A fitted model's guesses

Ga19SbAs16P2 in Pmmn, #59, phosphorus self-interstitial (P_i) by ML-HSE06 (remark: further charges may be stable) → ε(0/+) − E_v 0.26 eV
Ca2HfO4 (calcium hafnium oxide) in Pbam, #55, migration of the oxygen vacancy, ion charge: -2, path: the easiest by ML-r2SCAN on a learned potential's paths → migration barrier E_m 0.86 eV
film of CaGeN2(110) on Ba3Nb2O8(01-12) by ML-r2SCAN+rVV10 with HSE06 band edges → valence band offset of CaGeN2 with respect to Ba3Nb2O8 2.46 eV
YTaB4 in Cmmm, (130) surface by ML-r2SCAN → E_vac − E_F 3.89 eV
Mg2P2Se6 in R-3, #148 by ML-HSE06 → optical permittivity ε_opt 5.81
Hg3GaBaSe7S12 in R-3m, #166 by ML-r2SCAN and r2SCAN+rVV10 → optical permittivity ε_opt 6.79
film of Nb4AlC3(0001) on cubic BN(111)B by ML-r2SCAN+rVV10 with HSE06 band edges (remark: this method failed a lab check) → n-type Schottky barrier height 3.16 eV
Al7In8ScMn8O32 in Fmm2, #42, (001) surface by ML-r2SCAN → specific surface energy 1.22 J m⁻²